Compound & Space group & System & Functional & Result \\
\hline
orthorhombic Sr$_{3}$La$_{2}$LuB$_{3}$O$_{12}$ & Pca2$_{1}$, orthorhombic & at 300 kelvin & ML-r2SCAN & lattice thermal conductivity κ$_{pure}$ of isotopically pure material 1.50 W/m-K \\
cubic SrSe & Fm$\bar{3}$m, cubic & at 300 kelvin & ML-r²SCAN+rVV10 & lattice thermal conductivity κ$_{pure}$ of isotopically pure material 16.7 W/m-K \\
orthorhombic Cu$_{2}$VO$_{4}$(OH) & P2$_{1}$2$_{1}$2$_{1}$, orthorhombic & at 300 kelvin & ML-r²SCAN+U & lattice thermal conductivity κ$_{pure}$ of isotopically pure material 2.26 W/m-K \\
triclinic BaGdCd$_{2}$O$_{5}$ & P$\bar{1}$, triclinic & at 300 kelvin & ML-r²SCAN+U & lattice thermal conductivity κ$_{pure}$ of isotopically pure material 1.96 W/m-K \\
orthorhombic NdFeO$_{3}$ & Pnma, orthorhombic & at 300 kelvin & ML-r²SCAN+U & lattice thermal conductivity κ$_{pure}$ of isotopically pure material 6.0 W/m-K \\
SrCuAlSe3 & P21/m & at 300 K & ML-r2SCAN & lattice thermal conductivity κ$_{pure}$ of isotopically pure material 1.78 W/m-K \\
triclinic GdSn$_{2}$NbV$_{8}$O$_{28}$ & P$\bar{1}$, triclinic & at 300 kelvin & ML-r2SCAN & lattice thermal conductivity κ$_{pure}$ of isotopically pure material 1.52 W/m-K \\
tetragonal B$_{4}$AsP$_{3}$ & I$\bar{4}$2m, tetragonal & temperature: 300 & ML-r2SCAN & isotopically pure average lattice thermal conductivity at 300 K (r2SCAN, BTE) 288 W/m-K \\